ML-HSE06 gives a substitutional carbon impurity at the thallium site in TlBS3 [#14] (remark: further charges may be stable) an E(1+/0) - E_VBM of 1.23 eV.
ML-DD-RSH-CAM gives a hydrogen interstitial in ScVO4 [#88] (remark: further charges may be stable) an E(1+/0) - E_VBM of 2.33 eV.
ML-r2SCAN with HSE06 band edges predicts that an aluminum-site vacancy in C10H24AlN3 [#2] (remark: further charges may be stable) has an E(1+/0) - E_VBM of 1.12 eV.
ML-r2SCAN with HSE06 band edges gives As on Zn's site in CaZn2As2 [Pnma] (remark: further charges may be stable) an E(1+/0) - E_VBM of 0.32 eV.
ML-HSE06 gives a substitutional bromine impurity at the sulfur site in Cu3PS4 [#31] (remark: further charges may be stable) an E(1+/0) - E_VBM of 0.83 eV.
ML-r2SCAN with HSE06 band edges gives Zn on Cu's site in Cu3PSe4 [I-42m] (remark: further charges may be stable) an E(1+/0) - E_VBM of 0.92 eV.
ML-r2SCAN+rVV10 with HSE06 band edges predicts that a substitutional rhodium impurity at the mercury site in HgCd2S3 [#9] (remark: further charges may be stable) has an E(1+/0) - E_VBM of 0.76 eV.
ML-r2SCAN with HSE06 band edges predicts that interstitial scandium in perovskite YScO3 (remark: further charges may be stable) has an E(1+/0) - E_VBM of 5.32 eV.
ML-DD-RSH-CAM gives a substitutional arsenic impurity at the sulfur site in RbCu2VS4 [#40] (remark: further charges may be stable) an E(1+/0) - E_VBM of 0.68 eV.
ML-r2SCAN with HSE06 band edges predicts that a calcium antisite on the barium site in Ba2CaTeO6 [#225] (remark: further charges may be stable) has an E(1+/0) - E_VBM of 0.59 eV.
ML-r2SCAN with HSE06 band edges gives interstitial magnesium in RbLi3Mg2SiTe2 [#38] (remark: further charges may be stable) an E(1+/0) - E_VBM of 1.35 eV.
ML-r2SCAN with HSE06 band edges gives a sulfur-site vacancy in Rb2CeNi3S6 [#69] (remark: further charges may be stable) an E(1+/0) - E_VBM of 0.95 eV.
ML-HSE06 gives a substitutional magnesium impurity at the copper site in SrCuScSe3 [#11] (remark: further charges may be stable) an E(1+/0) - E_VBM of 1.27 eV.
ML-DD-RSH-CAM gives a hydrogen interstitial in MgCuP [#62] (remark: further charges may be stable) an E(1+/0) - E_VBM of 0.36 eV.
ML-r2SCAN with HSE06 band edges predicts that a substitutional germanium impurity at the indium site in ZrAuIn [#216] (remark: further charges may be stable) has an E(1+/0) - E_VBM of 0.61 eV.
ML-r2SCAN with HSE06 band edges predicts that S on Ta's site in AgTaS3 [Cc] (remark: further charges may be stable) has an E(1+/0) - E_VBM of 0.42 eV.